Machine-learning estimates, not calculations

formula & method & work of separation [J/m²] \\
\hline
cubic RuAl (100) on a cubic Laves phase MgCu2 (100) substrate & surrogate r2SCAN+rVV10 & 4.02 \\